formula & space group & system & method & remark & E$_{vac}$ − E$_{VBM}$ [eV] \\
\hline
CdAl$_{2}$O$_{4}$(100) surface & Fd$\bar{3}$m & - & ML-r2SCAN+rVV10 & - & 5.85 \\
Ca2PbLa2O4(BO3)2 & P21/c & (001) surface & ML-r²SCAN & - & 5.53 \\
Ag$_{48}$PbS$_{23}$(010) surface & Amm2 & - & ML-r²SCAN & - & 5.60 \\
ordered Si$_{0.5}$Ge$_{0.5}$(12$\bar{3}$0) surface & P6$_{3}$ & - & ML-r²SCAN & - & 4.96 \\
Bi3S5 & P-1 & (101) surface & ML-r²SCAN & - & 5.48 \\
Ra5Sb4O15 & P-3m1 & (0001) surface & ML-r²SCAN & - & 4.73 \\
AlIn$_{3}$Ga$_{2}$Cl$_{12}$(10$\bar{1}$1) surface & P312 & - & ML-r2SCAN+rVV10 & - & 6.72 \\
NaAlSiO$_{4}$(100) surface & Pna2$_{1}$ & - & ML-r²SCAN & - & 6.10 \\
Sr$_{2}$Ca$_{3}$Si$_{2}$N$_{6}$(201) surface & C2/c & - & ML-r²SCAN & - & 2.39 \\
Na3TaTe4 & P-43m & (110) surface & ML-r²SCAN & - & 4.77 \\
Cs3LiCu2Te2O & Cmcm & (001) surface & ML-r²SCAN & - & 2.96 \\
ordered K$_{1.5}$Na$_{0.5}$NpSe$_{3}$(001) surface & C2/m & - & ML-r2SCAN+rVV10 & - & 2.90 \\
Gd(SH)S(0001) surface & R$\bar{3}$m & - & ML-r2SCAN+rVV10 & - & 5.30 \\
SmAl2Te3 & C2/m & (2 0 -1) face & ML-r2SCAN+D4 & 4f levels left out & 4.79 \\
Cu$_{4}$HfTe$_{4}$(110) surface & P$\bar{4}$3m & - & ML-r2SCAN+rVV10 & - & 4.85 \\
SrZnF$_{4}$(100) surface & P2$_{1}$/c & - & ML-r²SCAN & - & 7.55 \\